Surrogate-model predictions

[ML-estimated r²SCAN+rVV10] BaZrN2(001)/rhombohedral CuAlO2(01-12) junction: work of separation W_sep = 0.85 J m-2
[ML-estimated r²SCAN+rVV10] P63/mmc Co(10-10) on Pnma Rb2ZnCl4(011) (remark: this method failed a lab check: work of separation): work of separation W_sep = 0.63 J m-2
[ML-estimated r²SCAN+rVV10] Cu2GeTe3(010)/NiAs(10-10) junction: work of separation W_sep = 0.64 J m-2
[ML-estimated r²SCAN+rVV10] Bi(0001) on Nb2C(01−12) (anti-CdI2 structure) (remark: this method has passed no lab check, and failed one on pairs that react): work of separation W_sep = 1.89 J m-2
[ML-estimated r²SCAN+rVV10] CoAl(110)/HfSi(111) (remark: this method has passed no lab check, and failed one on pairs that react): work of separation W_sep = 3.17 J m-2
[ML-estimated r²SCAN+rVV10] P-6m2 WC(10-10) on Fm-3m ScB12(110): work of separation W_sep = 4.29 J m-2
[ML-estimated r²SCAN+rVV10] TiTe2(0001)/NaHoS2(10-11) junction (remark: this method failed a lab check: work of separation): work of separation W_sep = 0.25 J m-2
[ML-estimated r²SCAN+rVV10] Ni3P(101)/MgCu2(111) junction: work of separation W_sep = 3.03 J m-2
[ML-estimated r²SCAN+rVV10] Rh2P(111)/TlInTe2(110) junction (remark: this method failed a lab check: work of separation): work of separation W_sep = 1.5 J m-2
[ML-estimated r²SCAN+rVV10] Pt3Ge(101)/PtSe2(0001) junction: work of separation W_sep = 1.16 J m-2
[ML-estimated r²SCAN+rVV10] Cu2CdSiSe4(010)/YF3(101) junction: work of separation W_sep = 0.34 J m-2
[ML-estimated r²SCAN+rVV10] Fm-3m LaS(100) on Fm-3m Th(100): work of separation W_sep = 1.24 J m-2